Values estimated by a neural network for materials that may not exist

Crystal  Symmetry  System  Method  Remark  Result
GaCsSb2  #67  neutral Ga vacancy, Ga-rich  ML-r2SCAN+rVV10  -  E_form 1.63 eV
Ge(111) with a Pd overlayer  -  -  ML-r²SCAN  -  specific interfacial energy -2.82 J/m2
PtPdRb4As2(211) surface  #12  -  ML-r²SCAN  -  work function Φ 2.13 eV
largely disordered BaTa on amorphous ZrO2  -  -  ML-r²SCAN  a learned potential made the glass  rigid work of separation 3.31 J/m2
tungsten dioxydibromide (WO2Br2)  #26  -  ML-r2SCAN+rVV10  -  effective mass (holes) 1.50 m_e
SnCr2K2Te6  #12  -  ML-HSE06  -  predicted band-gap energy 0.67 eV
F-43m AlP(100) on Pbca PdS2(001)  -  -  ML-r2SCAN+rVV10 with HSE06 band edges  -  valence band lineup (AlP measured from PdS2) -0.39 eV
a-Ta0.84La0.09Mg0.07O2.305  -  -  ML-r2SCAN+rVV10  a learned potential made the glass  mass density 7.36 g/cm3
Rb2OF3  #2  -  ML-r2SCAN+rVV10 and HSE06  -  high-frequency dielectric constant 2.10
a-Ge16S18Se66  -  -  ML-r2SCAN+rVV10  a learned potential made the glass  modulus of elasticity 11.8 GPa
Be4ZnS5  #9  -  ML-HSE06  -  predicted band-gap energy 4.11 eV
a-Ca0.66Zr0.18Ti0.16O1.34  -  -  ML-r2SCAN+rVV10  a learned potential made the glass  mass density 3.57 g/cm3
GaNiHg3As6Pd5  #8  -  ML-r²SCAN  -  rigidity modulus 21.3 GPa
LaSr3As3  #198  As vacancy  ML-DD-RSH-CAM  further charges may be stable  (+/0) thermodynamic transition level above the valence band edge 1.48 eV
Gd3Si5 on GaAs(110)  -  -  ML-r²SCAN  -  specific interfacial energy -0.19 J/m2
Ru2Hf3Nb  #164  -  ML-r²SCAN  -  B0 181 GPa
zinc aluminate (ZnAl2O4)  #1  -  ML-r²SCAN  -  directionally averaged lattice thermal conductivity κl at 300 K for a monoisotopic composition (Peierls–Boltzmann equation, r2SCAN) 16.0 W m-1 K-1
Sr2K2Si2O7  #162  -  ML-r2SCAN+U  -  CBM effective mass 0.46 m_e
Au4Rh8PdBi4Cd(301) surface  #139  -  ML-r²SCAN  -  E_surf 1.07 J/m2
NNiCo4Ga2  #123  -  ML-r²SCAN  -  B0 205 GPa
a-MgSiOxNy (Mg:Si = 53:47, O:N = 39:61)  -  -  ML-r2SCAN with HSE06's shift  a learned potential made the glass; this method failed a lab check  predicted Tauc band gap 4.31 eV
amorphous SiO2/HfO2 stack with an oxide layer whose cations are 75% dysprosium and 25% rubidium  -  -  ML-r²SCAN  a learned potential made the glass; this method failed a lab check; the HfO2 is largely crystalline  ΔVth -0.798 V
Ta2SnO6(0001) surface  #160  from the bulk band edges  ML-r²SCAN  -  ionization energy 5.71 eV
Al3Na3Si4Se14(01-12) surface  #146  -  ML-r2SCAN+rVV10  -  ionization energy 5.71 eV
a-B0.84Mg0.16O1.42  -  -  ML-r2SCAN with HSE06's shift  a learned potential made the glass; this method failed a lab check  predicted Tauc band gap 7.42 eV
monolayer α-In2Se3 (tetrahedral In down) on Sb(01-12)  -  -  ML-r2SCAN+rVV10 with HSE06 band edges  this method failed a lab check  Ec − EF at the interface 0.35 eV
YKSiS4  #4  at 300 K  ML-r2SCAN+rVV10  -  isotope-pure lattice thermal conductivity (LTC) 1.12 W m-1 K-1
CsKCaBr4  I4mm  -  ML-r2SCAN+rVV10  -  effective mass (holes) 3.24 m_e
film of a-Si0.9Nb0.1O2.05 on single-layer MoSe2  -  -  ML-r2SCAN with hybrid band edges  a learned potential made the glass; this method failed a lab check  conduction band lineup (Si0.9Nb0.1O2.05 measured from MoSe2) 1.75 eV
Pd3IrZn9Mn3  #5  -  ML-r2SCAN, quasi-harmonic to first order  -  αV/3 at 300 K (r2SCAN) 15.5 ppm/°C
Cu2NiTi3As6O24  #1  -  ML-r2SCAN+U  -  effective mass (holes) 15.7 m_e
Ba2C2Te(10-1) surface  #12  -  ML-r²SCAN  -  E_surf 0.27 J/m2